AlN(0001)/YGa6 interface
functional: ML-r²SCAN with HSE06 band edges
remark: this method failed a lab check
Schottky barrier height for electrons: 2.20 eV